Estimates, from a fitted model

# ML-estimated band gap [eV]; ML-estimated melting point [kelvin]
NaO2Tb: 5.56 2174
NiHg2C2S3O6: 2.93 791
Sc4InSbO9: 4.03 1879
SbInS3: 1.68 981
SrSn4In2Ir4 (I-42m): 0.14 1575
Na0.14Rb0.86V2Bi3O10: 2.50 1187
Ag2Ba2AsN: 0.69 1268
K3Ag9P4S16: 2.70 963